{"formula": "Al0.71875Sn0.28125/silicon interface, (001) orientation, at the in-plane lattice constant of Si0.78125Ge0.21875", "xc": "ML-HSE06 + SOC", "remark": "this method failed a lab check", "conduction band step from the first layer to the second layer [eV]": -0.21}
{"formula": "In0.25Ga0.75As0.1875P0.8125/cadmium sulfide interface, (001) orientation, at the in-plane lattice constant of MgS0.375Se0.625", "xc": "ML-HSE06 + SOC", "remark": "this method failed a lab check", "conduction band step from the first layer to the second layer [eV]": -0.56}
{"formula": "InAlP (In fraction 0.125)/In0.1875Al0.125Ga0.6875P interface, (001) orientation, at the in-plane lattice constant of Al0.6875Ga0.3125P", "xc": "ML-HSE06 + SOC", "remark": "this method failed a lab check", "conduction band step from the first layer to the second layer [eV]": 0.41}
{"formula": "MgSe0.625Te0.375/ZnTe on GaSb(110)", "xc": "ML-HSE06 + SOC", "remark": "this method failed a lab check", "conduction band step from the first layer to the second layer [eV]": 0.20}